Estimated by a model fitted to DFT

Formula, Functional, Remark, Work of separation [J/m²]
Ag3Sn (001) (Pmmn) on scandium phosphate (110) (I4_1/amd), ML-predicted r2SCAN+rVV10, this method failed a lab check: work of separation, 0.4
I4/mmm TaNi2(001) on P42/mnm GeO2(100), ML-predicted r2SCAN+rVV10, this method failed a lab check: work of separation, 1.6
P63/mmc Mg(10-10) on Pnma PdSi(111), ML-predicted r2SCAN+rVV10, -, 2.2
Fm-3m Pd(111) on I4/m Ti5Se4(100), ML-predicted r2SCAN+rVV10, -, 2.3
R-3m AgScO2(01-12) on P4/nmm LaSF(001), ML-predicted r2SCAN+rVV10, -, 0.9
diplatinum silicide (112) (I4/mmm) on strontium orthotitanate (110) (I4/mmm), ML-predicted r2SCAN+rVV10, this method failed a lab check: work of separation, 1.2
I41/amd TaBO4(110) on Cmce Bi2TeO6(110), ML-predicted r2SCAN+rVV10, -, 1.6
I4/mmm WSi2(001) on Pnma SrCaGe(001), ML-predicted r2SCAN+rVV10, this method failed a lab check: work of separation, 1.8
tantalum arsenide (103) (I4_1md) on Zr2InN (10-10) (P6_3/mmc), ML-predicted r2SCAN+rVV10, -, 1.8
I-42m Cu2WS4(001) on F-43m BeTe(100), ML-predicted r2SCAN+rVV10, -, 0.5
Fd-3m LaNi2(100) on Pm-3n Mo3Ge(100), ML-predicted r2SCAN+rVV10, -, 3.9
holmium arsenide (100) (Fm-3m) on magnesium sulfide (100) (Fm-3m), ML-predicted r2SCAN+rVV10, this method failed a lab check: work of separation, 0.5